Estimated by a model fitted to DFT

According to ML-HSE06 hybrid DFT, an aluminum-for-gallium substitution complexed with a gallium antisite on the arsenic site in zinc-blende gallium monoarsenide has a binding energy (positive if they attract) (Al_Ga(0) + Ga_As(-2) → Al_Ga–Ga_As(-2)) of -0.06 eV.

According to ML-HSE06 hybrid DFT, Ag on Ge's site next to As on Ge's site in diamond-cubic Ge (Fd-3m) has a binding energy (positive if they attract) (Fermi level at the valence band's top) of 0.64 eV.

At the ML-predicted HSE06 hybrid DFT level, a lutetium-for-hafnium substitution complexed with a magnesium-for-hafnium substitution in m-hafnium(IV) oxide shows a binding energy (positive if they attract) (between neutral defects) of 0.86 eV.

At the ML-r2SCAN meta-GGA level, migration of the strontium interstitial in diamond-cubic elemental silicon (q=+2) shows a migration barrier of 1.54 eV.

According to estimated HSE06 hybrid DFT, Br on O's site next to Ge on Ti's site in anatase TiO2 (I41/amd) has a binding energy (positive if they attract) (between neutral defects) of 0.19 eV.

At the ML-predicted r2SCAN meta-GGA level, V_{Zn}-mediated Ti_{Zn} diffusion in zinc-blende ZnTe (q=-2) shows a migration barrier of 1.44 eV.

According to surrogate HSE06 hybrid DFT, migration of the palladium interstitial in bulk 2H-tungsten(IV) sulfide (q=+2) has a migration barrier of 0.97 eV.

According to ML-HSE06 hybrid DFT, an arsenic-for-silicon substitution complexed with a sodium-for-germanium substitution in zinc-blende SiGe (long-range-ordered alloy) (remark: shallow levels aren't counted) has a transition level below conduction band (-1/-2) of 0 eV.

According to surrogate r2SCAN meta-GGA, migration of the tantalum interstitial in 4H-carborundum (q=-1) has a migration barrier of 2.17 eV.

At the ML-estimated HSE06 hybrid DFT level, a carbon-for-aluminum substitution complexed with a selenium-for-nitrogen substitution in wurtzite aluminium nitride shows a binding energy (positive if they attract) (C_Al(-3) + Se_N(+1) → C_Al–Se_N(-2)) of 3.81 eV.

According to ML-predicted HSE06 hybrid DFT, interstitial F next to interstitial O in monoclinic ZrO2 (P21/c) has a binding energy (positive if they attract) (F_i(-1) + O_i(-2) → F_i–O_i(-3)) of 0.08 eV.

According to surrogate HSE06 hybrid DFT, Hf on Si's site next to O on N's site in Si2N2O (Cmc21) has a binding energy (positive if they attract) (Fermi level at the conduction band's bottom) of 0.46 eV.

At the ML-HSE06 hybrid DFT level, a gallium-for-yttrium substitution complexed with a magnesium-for-yttrium substitution in cubic yttrium sesquioxide shows a binding energy (positive if they attract) (between neutral defects) of 0.5 eV.

According to ML-predicted HSE06 hybrid DFT, a tantalum-for-hafnium substitution complexed with nitrogen in an interstitial position in monoclinic hafnium zirconate (Pc) (long-range-ordered alloy) has a binding energy (positive if they attract) (Ta_Hf(+1) + N_i(+3) → Ta_Hf–N_i(+4)) of -0.02 eV.

At the surrogate HSE06 hybrid DFT level, an arsenic-for-oxygen substitution complexed with a magnesium-for-scandium substitution in cubic scandium sesquioxide (remark: shallow levels aren't counted) shows a transition level below conduction band (+4/+2) of 3.92 eV.

According to ML-HSE06 hybrid DFT, a scandium-for-aluminum substitution complexed with a tungsten-for-aluminum substitution in α-aluminum(III) oxide (remark: shallow levels aren't counted) has a transition level above valence band (-2/-3) of 7.77 eV.

According to surrogate HSE06 hybrid DFT, an indium-for-gallium substitution complexed with a lanthanum-for-gallium substitution in hexagonal gallium mononitride (remark: shallow levels aren't counted) has a transition level below conduction band (+1/0) of 2.99 eV.

At the ML-predicted HSE06 hybrid DFT level, a sodium-for-gallium substitution complexed with the gallium vacancy in CuAu-I ordered InGaAs2 (long-range-ordered alloy) (remark: shallow levels aren't counted) shows a transition level above valence band (0/-1) of 0.08 eV.

According to estimated HSE06 hybrid DFT, a lutetium-for-gallium substitution complexed with the gallium vacancy in beta-gallium sesquioxide has a binding energy (positive if they attract) (between neutral defects) of 0.5 eV.

According to ML-estimated r2SCAN meta-GGA, migration of the vanadium interstitial in bulk 2H-moly disulfide (q=+2) has a migration barrier of 1.41 eV.

At the ML-estimated r2SCAN meta-GGA level, vanadium migration by the interstitial mechanism in SiO2 (P3221) (α-quartz, charge +3) shows a migration barrier of 0.56 eV.

According to ML-predicted r2SCAN meta-GGA, Ge migration by the vacancy mechanism in BeO (P63mc) (wurtzite, on Be's site, paired with a vacancy of Be, charge -2) has a migration barrier of 2.42 eV.

At the ML-HSE06 hybrid DFT level, a sodium-for-zinc substitution complexed with the indium vacancy in monoclinic indium gallium zinc oxide (P2/m) (long-range-ordered alloy) (remark: shallow levels aren't counted) shows a transition level above valence band (0/-1) of 1.08 eV.

According to estimated HSE06 hybrid DFT, an iron-for-hafnium substitution complexed with a tantalum-for-hafnium substitution in hafnon (hafnium(IV) silicate) has a binding energy (positive if they attract) (Fe_Hf(-2) + Ta_Hf(+1) → Fe_Hf–Ta_Hf(-1)) of 0.89 eV.